Surrogate-model predictions

Calculations on β-Co (111) covered by Nb₃B₂ (100) with ML-predicted r²SCAN+rVV10 yield a work of separation (WoS) of 4.62 J/m^2. Calculations on Pm-3n V3Sb(111) on Fm-3m ZrO2(111) with ML-predicted r²SCAN+rVV10 (remark: this method failed a lab check: work of separation) yield a work of separation (WoS) of 2.08 J/m^2. With ML-predicted r²SCAN+rVV10, we obtain for Pm-3n V3Ge(111) on I4/mmm ZrH2(101) a work of separation (WoS) of 3.06 J/m^2. Calculations on silicon carbide (111)B [F-43m] covered by BaPdS₂ (110) with ML-predicted r²SCAN+rVV10 yield a work of separation (WoS) of 1.29 J/m^2. With ML-predicted r²SCAN+rVV10, we obtain for Ba₃TiS₅ (001) covered by terbium arsenide (100) (remark: this method failed a lab check: work of separation) a work of separation (WoS) of 0.7 J/m^2. With ML-predicted r²SCAN+rVV10, we obtain for bismuth trifluoride (100) covered by silver metasilicate (001) a work of separation (WoS) of 1.11 J/m^2. With ML-predicted r²SCAN+rVV10, we obtain for the tin (100)/magnesium aluminate (001) interface (remark: this method failed a lab check: a work of adhesion's change between two substrates) an interfacial cleavage energy of 0.46 J/m^2. Calculations on Cu₁₅Si₄ (100) covered by titanium nitride (100) with ML-predicted r²SCAN+rVV10 yield a work of separation (WoS) of 1.79 J/m^2.